Surrogate-model predictions

[surrogate r²SCAN+rVV10] Pm-3m NbRh3(100) on I-4 ZnAl2Se4(100) (remark: this method failed a lab check: work of separation): interfacial work of separation = 2.2 J/m^2
[surrogate r²SCAN+rVV10] orthorhombic RbO (013)/tetragonal Bi2OS2 (001) interface: interfacial work of separation = 0.2 J/m^2
[surrogate r²SCAN+rVV10] cubic Fe4N (110)/tetragonal Sn (110) interface: interfacial work of separation = 2.3 J/m^2
[surrogate r²SCAN+rVV10] fcc Cu (110)/monoclinic HfSe3 (001) interface (remark: this method failed a lab check: work of separation): interfacial work of separation = 1.3 J/m^2
[surrogate r²SCAN+rVV10] F-43m NbRuSb(100) on F-43m AlSb(100): interfacial work of separation = 2.2 J/m^2
[surrogate r²SCAN+rVV10] hexagonal WN (10-12)/orthorhombic HfSi (001) interface: interfacial work of separation = 3.8 J/m^2
[surrogate r²SCAN+rVV10] tetragonal MoSi2 (001)/trigonal B2O3 (01-11) interface (remark: this method failed a lab check: work of separation): interfacial work of separation = 0.6 J/m^2
[surrogate r²SCAN+rVV10] tetragonal Nb5Te4 (110)/hexagonal MgB2 (10-10) interface: interfacial work of separation = 1.6 J/m^2
[surrogate r²SCAN+rVV10] rhombohedral Tl2O (0001)/tetragonal CdAs2 (100) interface: interfacial work of separation = 0.5 J/m^2
[surrogate r²SCAN+rVV10] Mg(0001) on LaInO3(001) (orthorhombic perovskite structure) (remark: this method failed a lab check: a work of adhesion's change between two substrates): interfacial work of separation = 2.2 J/m^2
[surrogate r²SCAN+rVV10] P63/mmc Sr(10-11) on I-43d Y2C3(100): interfacial work of separation = 1.6 J/m^2
[surrogate r²SCAN+rVV10] Fm-3m VH2(111) on I41md NbAs(101): interfacial work of separation = 2.3 J/m^2